Estimates for ideal, clean interfaces

Calculations on the cubic SrMg(100)/L12 ThRh3(111) interface with estimated r²SCAN+rVV10 yield an ideal work of separation of 2.62 J m⁻².

Calculations on the rhombohedral BiFeO3(11-20)/orthorhombic perovskite NdRhO3(100) interface with estimated r²SCAN+rVV10 yield an ideal work of separation of 3.01 J m⁻².

Calculations on the trigonal HfSe2(0001)/cubic K2PdCl6(111) interface with estimated r²SCAN+rVV10 yield an ideal work of separation of 0.21 J m⁻².

Calculations on P4/mmm FePt(001) on I-42d CuBSe2(103) with estimated r²SCAN+rVV10 (remark: this method failed a lab check: work of separation) yield an ideal work of separation of 2.93 J m⁻².

Calculations on the cubic MgAg(111)/cubic Si(111) interface with estimated r²SCAN+rVV10 (remark: this method failed a lab check: work of separation) yield an ideal work of separation of 2.34 J m⁻².

Calculations on P63/mcm Zr5Si3(10-10) on Pm-3m SrHg(110) with estimated r²SCAN+rVV10 yield an ideal work of separation of 2.08 J m⁻².

With estimated r²SCAN+rVV10, we obtain for the tetragonal Zr2Ni(101)/γ-Ni(110) interface an ideal work of separation of 4.56 J m⁻².

With estimated r²SCAN+rVV10, we obtain for the D8m W5Si3(101)/hexagonal Tc(10-11) interface an ideal work of separation of 5.28 J m⁻².

With estimated r²SCAN+rVV10, we obtain for the B32 LiGa(110)/hexagonal Y5Ge3(10-10) interface an ideal work of separation of 1.79 J m⁻².

Calculations on the hexagonal PdTe(10-10)/monoclinic Ti8Se3(20-1) interface with estimated r²SCAN+rVV10 yield an ideal work of separation of 3.1 J m⁻².

With estimated r²SCAN+rVV10, we obtain for P6/mmm NbB2(10-11) on Pa-3 PtAs2(110) (remark: this method failed a lab check: work of separation) an ideal work of separation of 2.17 J m⁻².

Calculations on the cubic SrPd2(100)/hexagonal LiPd(10-10) interface with estimated r²SCAN+rVV10 yield an ideal work of separation of 2.4 J m⁻².